Machine-learning estimates, not calculations

When fcc Pb(100) on rhombohedral Ba2NF(01-12) is calculated with ML-estimated r²SCAN+rVV10 (remark: this method failed a lab check: work of separation), the separation work is 0.57 J/m^2.
We ran ML-estimated r²SCAN+rVV10 on tetragonal Hf3Te2(001) on C15 LuIr2(111) and found that its separation work is 1.31 J/m^2.
We ran ML-estimated r²SCAN+rVV10 on tetragonal Hf2Ge(211) on hexagonal YGa2(11-20) and found that its separation work is 2.8 J/m^2.
When Sc(0001) on YB-ended YB2(11−21) (aluminium diboride structure) is calculated with ML-estimated r²SCAN+rVV10 (remark: this method has passed no lab check, and failed one on pairs that react), the ideal work of separation (W_sep) is 3.18 J/m^2.
We ran ML-estimated r²SCAN+rVV10 on orthorhombic LaRh(010) on orthorhombic RuGa2(010) (remark: this method failed a lab check: work of separation) and found that its separation work is 2.6 J/m^2.
We ran ML-estimated r²SCAN+rVV10 on monoclinic Bi2O3(010) on marcasite-type OsSb2(010) and found that its separation work is 0.29 J/m^2.
When bcc W(110) on monoclinic MgWO4(010) is calculated with ML-estimated r²SCAN+rVV10 (remark: this method failed a lab check: work of separation), the separation work is 1.21 J/m^2.
When bcc Nb(110) on cubic LaRh2(110) is calculated with ML-estimated r²SCAN+rVV10, the separation work is 4.04 J/m^2.
When tetragonal TiAl3(001) on orthorhombic HfSi2(001) is calculated with ML-estimated r²SCAN+rVV10, the separation work is 3.33 J/m^2.
We ran ML-estimated r²SCAN+rVV10 on Pnma LaAsTe(100) on Cmcm KCuO2(010) and found that its separation work is 1.34 J/m^2.
When orthorhombic YF3(010) on pyrochlore La2Zr2O7(110) is calculated with ML-estimated r²SCAN+rVV10, the separation work is 0.75 J/m^2.
We ran ML-estimated r²SCAN+rVV10 on monoclinic NbTe2(20-1) on rhombohedral Ga2O3(01-12) (remark: this method failed a lab check: work of separation) and found that its separation work is 0.4 J/m^2.
We ran ML-estimated r²SCAN+rVV10 on Fm-3m LuS(100) on P4/mmm MnIr(101) and found that its separation work is 2.38 J/m^2.
When C15 YRh2(111) on CsCl-type NdHg(100) is calculated with ML-estimated r²SCAN+rVV10, the separation work is 3.3 J/m^2.
When trigonal TiTe2(0001) on α2-Ti3Al(0001) is calculated with ML-estimated r²SCAN+rVV10, the separation work is 1.7 J/m^2.
When Fm-3m BaS(100) on P4/nmm AgLaOS(001) is calculated with ML-estimated r²SCAN+rVV10, the separation work is 1.06 J/m^2.
When cubic SrPd2(111) on cubic Na2Se(110) is calculated with ML-estimated r²SCAN+rVV10 (remark: this method failed a lab check: work of separation), the separation work is 0.87 J/m^2.
When tetragonal Co2B(101) on orthorhombic CoB(210) is calculated with ML-estimated r²SCAN+rVV10, the separation work is 4.32 J/m^2.
We ran ML-estimated r²SCAN+rVV10 on fcc Pd(111) on cubic Nb3Sn(110) and found that its separation work is 5.41 J/m^2.
When Fe(110) bonded to HfN(001) (rock salt type) is calculated with ML-estimated r²SCAN+rVV10 (remark: this method has passed no lab check, and failed one on pairs that react), the ideal work of separation (W_sep) is 3.14 J/m^2.
When rock-salt HgPo(100) on tetragonal MoO2(001) is calculated with ML-estimated r²SCAN+rVV10, the separation work is 1.29 J/m^2.
When I4/mmm Y2BiO2(103) on I4/m Ti5Se4(100) is calculated with ML-estimated r²SCAN+rVV10, the separation work is 0.64 J/m^2.
When hexagonal Pd2Si(0001) on hexagonal InGaO3(0001) is calculated with ML-estimated r²SCAN+rVV10 (remark: this method failed a lab check: work of separation), the separation work is 1.77 J/m^2.
We ran ML-estimated r²SCAN+rVV10 on Im-3m W(110) on Fd-3m LuRh2(111) and found that its separation work is 5.33 J/m^2.